Predictions of a model fitted to DFT for known or invented materials.

When rhombohedral GeSb3 [#166] is calculated with ML-r²SCAN+rVV10, the estimated electronic band gap E_g with SOC included is 0.00 eV.
We ran ML-r²SCAN on tetragonal MgNb2Fe2 [#139] and found that its reflectivity at the dip is 52.6 %.
When rhombohedral Mg4AgZn3 [#166] is calculated with ML-r²SCAN, the ω_p,max is 8.12 eV.
When monoclinic K2BiPuS4 [#10] is calculated with ML-r²SCAN+rVV10, the splitting between the lowest CB and the next like-spin CB is 0.03 eV.